Output of a DFT surrogate for known or invented materials (not calculations)

Task: estimate the ML-r²SCAN with HSE06 band edges result for S on N's site in BN [P63mc] (in the growth that favours it most) (remark: further charges may be stable).
Answer: formation energy with Fermi level in mid gap 4.96 eV

Task: estimate the ML-PBEsol+SOC result for orthorhombic LaRhAuZn [Pmma].
Answer: resistivity at 300 K 36.2 μΩ cm

Q: What does ML-DFT-r2SCAN give for the NbSb–a-HfSiO4 interface (remark: a learned potential made the glass; this method failed a lab check)?
A: The effective work function is 4.71 eV.

Task: estimate the ML-r²SCAN+rVV10 with HSE06 band edges result for PdSe2 monolayer contacted by Ta2Se (remark: this method failed a lab check).
Answer: electron barrier 0.60 eV

Q: What does ML-HSE06+SOC give for the Al0.6875Ga0.3125As0.1875Sb0.8125/In0.1875Al0.8125Sb heterojunction, strained to AlSb (001) (remark: this method failed a lab check)?
A: The electron barrier from the first layer into the second is 0.19 eV.

Task: estimate the ML-r²SCAN+U and HSE06 result for triclinic SrLaMnBaO6 [P1].
Answer: static permittivity 28.9

Task: estimate the ML-DFT-r2SCAN result for a tetragonal CaPd5Bi2(001) slab [I4/mmm].
Answer: adsorption energy of H by r2SCAN 0.06 eV

Q: What does ML-RPBE give for a tetragonal ZrTaOs(110) slab [P4/nmm]?
A: The adsorption energy of CO by RPBE is -2.77 eV.

Q: What does ML-DFT-r2SCAN give for a trigonal Sc3Zn2Ga(0001) slab [P-3m1]?
A: The work function is 3.40 eV.

Q: What does ML-DFT-r2SCAN give for a monoclinic P2Cl4(001) slab [P2_1/c]?
A: The ionization potential is 6.26 eV.

Q: What does ML-DFT-HSE06 give for As7SnO20 [C2]?
A: The estimated band gap is 1.39 eV.

Q: What does ML-DFT-r2SCAN give for an orthorhombic Cu2ZnSnSe4(210) slab [Pmn2_1] (from the bulk band edges)?
A: The ionization potential is 5.04 eV.

Task: estimate the ML model of the study of adsorption in HSE06 (starting from r²SCAN's structures) result for a tetragonal CdIn2Se4(110) slab [I-4].
Answer: adsorption energy of F by HSE06 0.60 eV

Q: What does ML-DFT-HSE06 give for rhombohedral TlAlO3 [R-3c]?
A: The energy of formation is -1.78 eV per atom.

Q: What does an ML model of a dielectric-dependent hybrid+SOC give for the β-Al0.5In0.25Ga1.25O3/β-Al0.75Ga1.25O3 heterojunction, strained to β-Al1.25Ga0.75O3 (010) (remark: this method failed a lab check)?
A: The hole barrier from the first layer into the second is 0.15 eV.

Q: What does ML-r²SCAN+rVV10 with HSE06 band edges give for Ru(0001) on MgF2(101) (rutile structure)?
A: The electron barrier is 3.40 eV.

Q: What does ML-r²SCAN+rVV10 with HSE06 band edges give for Cmc21 Cs2Se3(110) on P3221 SiO2(01-11)?
A: The valence offset (film less substrate) is 4.91 eV.

Task: estimate the ML-DFT-r2SCAN result for the TaSi3–a-Al2O3 interface (remark: a learned potential made the glass).
Answer: unrelaxed work of separation 1.32 J/m²

Q: What does ML-DFT-r2SCAN give for a monoclinic Al3Rh7Si4(112) slab [C2/m]?
A: The work function is 4.74 eV.

Q: What does ML-DFT-HSE06 give for a cubic Cd3P2(111) slab [Ia-3] (from the bulk band edges)?
A: The ionization potential is 4.73 eV.

Q: What does ML-r²SCAN with HSE06 band edges give for RhO2 on 6H-SiC(0001) (remark: this method failed a lab check)?
A: The electron barrier is 1.62 eV.

Task: estimate the ML-DFT-r2SCAN result for a film of ScSn2 on 6H-SiC (0001).
Answer: interface energy 1.26 J/m²

Q: What does ML-DFT-r2SCAN give for orthorhombic Ba3Sr3MgTaAl [Imm2]?
A: The estimated band gap is 0.00 eV.

Q: What does ML-DFT-HSE06 give for a cubic Ba2C(110) slab [Fm-3m] (from the bulk band edges)?
A: The ionization potential is 2.38 eV.